| formula | space group | theory | result |
|---|---|---|---|
| Fe3Cu14Si2Sb | F-43m | ML-DFT-r2SCAN | αV/3 at 300 K 16.1 10⁻⁶/K |
| Ta13Mo4Rh6C10 (tantalum molybdenum rhodium carbide) | P4mm, No. 99 | ML-r2SCAN, quasi-harmonic to first order | mean linear thermal expansion coefficient at 300 K from r2SCAN 5.8 10⁻⁶/K |
| FePd3 | Pm-3m | ML-DFT-r2SCAN | αV/3 at 300 K 13.0 10⁻⁶/K |
| PbSrRu2O7 | Immm | ML-DFT-r2SCAN | αV/3 at 300 K 8.4 10⁻⁶/K |
| Ni14B6Sb3C | Pmn2_1, No. 31 | ML-DFT-r2SCAN | αV/3 at 300 K 10.6 10⁻⁶/K |
| Sc5Ti15Ga4Cu6 intermetallic | P-4, No. 81 | ML-DFT-r2SCAN | αV/3 at 300 K 9.8 10⁻⁶/K |
| SrLaAg3 | Cmcm | ML-r2SCAN, quasi-harmonic to first order | mean linear thermal expansion coefficient at 300 K from r2SCAN 16.8 10⁻⁶/K |
| perovskite BiSrO3 | - | ML-DFT-r2SCAN | αV/3 at 300 K 11.1 10⁻⁶/K |
| AgGe9Se11S3 | P-4m2 | ML-r2SCAN, quasi-harmonic to first order | mean linear thermal expansion coefficient at 300 K from r2SCAN 13.0 10⁻⁶/K |
| LaNb2Ni9 intermetallic | R-3m, No. 166 | ML-r2SCAN, quasi-harmonic to first order | mean linear thermal expansion coefficient at 300 K from r2SCAN 10.1 10⁻⁶/K |
| V3Ni2Ir3 intermetallic | Immm, No. 71 | ML-r2SCAN, quasi-harmonic to first order | mean linear thermal expansion coefficient at 300 K from r2SCAN 8.2 10⁻⁶/K |
| VCrAs4 (vanadium chromium arsenide) | Cm, No. 8 | ML-r2SCAN, quasi-harmonic to first order | mean linear thermal expansion coefficient at 300 K from r2SCAN 10.9 10⁻⁶/K |
| Mg2SnTe4 (magnesium tin telluride) | I-42d, No. 122 | ML-r2SCAN, quasi-harmonic to first order | mean linear thermal expansion coefficient at 300 K from r2SCAN 7.2 10⁻⁶/K |
| Cu2HgSnS4 (copper mercury tin sulfide) | I-42m, No. 121 | ML-DFT-r2SCAN | αV/3 at 300 K 9.8 10⁻⁶/K |
| H25C22IN8O11 | P-1, No. 2 | ML-r2SCAN, quasi-harmonic to first order | mean linear thermal expansion coefficient at 300 K from r2SCAN 22.7 10⁻⁶/K |
| La6PtAs2 | P-62m | ML-DFT-r2SCAN | αV/3 at 300 K 12.5 10⁻⁶/K |
| Nb2Mg4Te3Se6 | C2, No. 5 | ML-r2SCAN, quasi-harmonic to first order | mean linear thermal expansion coefficient at 300 K from r2SCAN 11.4 10⁻⁶/K |
| Au6Pd2IrFe6Mn | P4mm, No. 99 | ML-r2SCAN, quasi-harmonic to first order | mean linear thermal expansion coefficient at 300 K from r2SCAN 13.5 10⁻⁶/K |
| Ca2NiRh4B4 (calcium nickel rhodium boride) | Fmmm, No. 69 | ML-r2SCAN, quasi-harmonic to first order | mean linear thermal expansion coefficient at 300 K from r2SCAN 8.2 10⁻⁶/K |
| NiMnVS4 (nickel manganese vanadium sulfide) | Imma, No. 74 | ML-r2SCAN, quasi-harmonic to first order | mean linear thermal expansion coefficient at 300 K from r2SCAN 10.6 10⁻⁶/K |
| Ga3AlTe6 (gallium aluminum telluride) | P-1, No. 2 | ML-DFT-r2SCAN | αV/3 at 300 K 12.5 10⁻⁶/K |
| In5Bi2As6 | P2/m | ML-r2SCAN+rVV10, quasi-harmonic to first order | mean linear thermal expansion coefficient at 300 K from r2SCAN 9.2 10⁻⁶/K |
| Sc2GeSi3 | C222_1, No. 20 | ML-DFT-r2SCAN | αV/3 at 300 K 12.0 10⁻⁶/K |
| ScSb (scandium antimonide) | Fm-3m, No. 225 | ML-r2SCAN+rVV10 | αV/3 at 300 K 10.6 10⁻⁶/K |
| In3CdBa2P3Se2S | R-3, No. 148 | ML-DFT-r2SCAN | αV/3 at 300 K 11.0 10⁻⁶/K |
| ScVHfGe | F-43m | ML-r2SCAN, quasi-harmonic to first order | mean linear thermal expansion coefficient at 300 K from r2SCAN 10.8 10⁻⁶/K |
| BaPrAlO4 (barium praseodymium aluminum oxide) | P2_12_12_1, No. 19 | ML-r2SCAN, quasi-harmonic to first order | mean linear thermal expansion coefficient at 300 K from r2SCAN 10.3 10⁻⁶/K |
| RbInSe2 (rubidium indium selenide) | R-3m, No. 166 | ML-DFT-r2SCAN | αV/3 at 300 K 19.8 10⁻⁶/K |
| Nb2OF5 | P1, No. 1 | ML-r2SCAN, quasi-harmonic to first order | mean linear thermal expansion coefficient at 300 K from r2SCAN 8.3 10⁻⁶/K |
| Zr6NiGe2 (zirconium nickel germanide) | P-62m, No. 189 | ML-DFT-r2SCAN | αV/3 at 300 K 8.8 10⁻⁶/K |
| BeSiN2 | I-42d | ML-r2SCAN, quasi-harmonic to first order | mean linear thermal expansion coefficient at 300 K from r2SCAN 3.4 10⁻⁶/K |
| BeSi3As2 | Cmc2_1, No. 36 | ML-r2SCAN, quasi-harmonic to first order | mean linear thermal expansion coefficient at 300 K from r2SCAN 4.8 10⁻⁶/K |